Estimates for ideal, clean interfaces

Task: estimate the surrogate r²SCAN+rVV10 result for cubic Cu(100) on cubic Cs2ZrCl6(110) (remark: this method failed a lab check: work of separation).
Answer: work per unit area to separate the interface into two free surfaces 0.34 J m-2

Q: What does surrogate r²SCAN+rVV10 give for P6/mmm YSi2(10-10) on C2/c NdB3O6(10-1) (remark: this method failed a lab check: work of separation)?
A: The work per unit area to separate the interface into two free surfaces is 0.44 J m-2.

Q: What does surrogate r²SCAN+rVV10 give for orthorhombic Ti6Ge5(010) on hexagonal Er(0001)?
A: The work per unit area to separate the interface into two free surfaces is 2.98 J m-2.

Task: estimate the surrogate r²SCAN+rVV10 result for tetragonal Pr2O2Te(103) on tetragonal AlInAs2(112) [zincblende (110)].
Answer: work per unit area to separate the interface into two free surfaces 0.79 J m-2

Q: What does surrogate r²SCAN+rVV10 give for P4mm BaTiO3(100) on Fm-3m NiO(100)?
A: The work per unit area to separate the interface into two free surfaces is 2.7 J m-2.

Task: estimate the surrogate r²SCAN+rVV10 result for tetragonal InGaAs2(112) [zincblende (110)] on cubic Cu2O(110).
Answer: work per unit area to separate the interface into two free surfaces 1.31 J m-2

Task: estimate the surrogate r²SCAN+rVV10 result for cubic YRh2(111) on orthorhombic TaB(111).
Answer: work per unit area to separate the interface into two free surfaces 3.79 J m-2

Q: What does surrogate r²SCAN+rVV10 give for Pa-3 ZnSe2(110) on P-3m1 SnS2(0001)?
A: The work per unit area to separate the interface into two free surfaces is 0.22 J m-2.

Task: estimate the surrogate r²SCAN+rVV10 result for Pm-3m TbZn(100) on P213 FeSi(100) (remark: this method failed a lab check: work of separation).
Answer: work per unit area to separate the interface into two free surfaces 3.54 J m-2

Q: What does surrogate r²SCAN+rVV10 give for Fm-3m Yb(111) on P21/c MoO2(10-1)?
A: The work per unit area to separate the interface into two free surfaces is 2.63 J m-2.

Task: estimate the surrogate r²SCAN+rVV10 result for Pm-3m Ni3Ge(100) on P-3m1 Pr2O2S(01-11) (remark: this method failed a lab check: work of separation).
Answer: work per unit area to separate the interface into two free surfaces 1.76 J m-2

Task: estimate the surrogate r²SCAN+rVV10 result for cubic ThRh3(100) on rhombohedral LiCoO2(10-14) (remark: this method failed a lab check: work of separation).
Answer: work per unit area to separate the interface into two free surfaces 2.41 J m-2

Q: What does surrogate r²SCAN+rVV10 give for the TiN(001)/Sr-terminated orthorhombic perovskite-type SrHfO3(101) interface (remark: this method failed a lab check: a work of adhesion's change between two substrates)?
A: The reversible work per unit area to separate the interface into two free surfaces is 1.05 J m-2.

Q: What does surrogate r²SCAN+rVV10 give for Fm-3m Th(110) on Fd-3m Gd2Sn2O7(110) (remark: this method failed a lab check: work of separation)?
A: The work per unit area to separate the interface into two free surfaces is 4.01 J m-2.

Q: What does surrogate r²SCAN+rVV10 give for cubic TiN(100) on tetragonal AgAlTe2(110) (remark: this method failed a lab check: work of separation)?
A: The work per unit area to separate the interface into two free surfaces is 0.66 J m-2.

Task: estimate the surrogate r²SCAN+rVV10 result for Fm-3m TiC(100) on Pm-3m LaSn3(110).
Answer: work per unit area to separate the interface into two free surfaces 1.43 J m-2

Task: estimate the surrogate r²SCAN+rVV10 result for tetragonal CuAl2(101) on orthorhombic RuB2(100).
Answer: work per unit area to separate the interface into two free surfaces 3.26 J m-2

Q: What does surrogate r²SCAN+rVV10 give for hexagonal PtSb(10-10) on cubic PbS(111) (remark: this method failed a lab check: work of separation)?
A: The work per unit area to separate the interface into two free surfaces is 0.42 J m-2.

Q: What does surrogate r²SCAN+rVV10 give for cubic CuAu3(100) on cubic Nb(111)?
A: The work per unit area to separate the interface into two free surfaces is 3.99 J m-2.

Q: What does surrogate r²SCAN+rVV10 give for P63/mmc Co(10-10) on Fm-3m KCl(110) (remark: this method failed a lab check: work of separation)?
A: The work per unit area to separate the interface into two free surfaces is 0.58 J m-2.

Q: What does surrogate r²SCAN+rVV10 give for cubic HfMo2(111) on cubic Si(110) (remark: this method failed a lab check: work of separation)?
A: The work per unit area to separate the interface into two free surfaces is 4.32 J m-2.

Task: estimate the surrogate r²SCAN+rVV10 result for rhombohedral CaSnO3(01-12) on cubic CsF(110).
Answer: work per unit area to separate the interface into two free surfaces 0.8 J m-2

Q: What does surrogate r²SCAN+rVV10 give for cubic NbO(100) on trigonal Li2ZrF6(10-10) (remark: this method failed a lab check: work of separation)?
A: The work per unit area to separate the interface into two free surfaces is 0.66 J m-2.

Task: estimate the surrogate r²SCAN+rVV10 result for tetragonal RuO2(100) on hexagonal Nb2GaC(0001).
Answer: work per unit area to separate the interface into two free surfaces 4.97 J m-2